# Machine-learning estimates for possibly hypothetical materials

With ML-r2SCAN, we obtain for largely disordered La3Cu deposited on a-SiO2 (remark: a learned potential made the glass) a W_sep (unrelaxed) of 3.34 J/m^2.

With ML-r2SCAN, we obtain for Mg10Si3Ni25Ge2 in Cmmm an E_form of -0.28 eV/atom.

Calculations on Rh2AuZn3 in Cmmm, no. 65 with ML-r2SCAN yield a bulk modulus B of 177 GPa.

With ML-r2SCAN, we obtain for Y7ScPd40Sn8 in I4/mmm, no. 139 a predicted band gap of 0.00 eV.